Estimated by a model fitted to DFT

{"compound": "theta-Al2O3", "space_group": "C2/m", "system": "nearest-neighbour pair of one F atom in an interstitial position and Br substituting for O", "method": "ML-estimated HSE06", "remark": "shallow levels aren't counted", "ε(+1/0) − E_V [eV]": 1.38}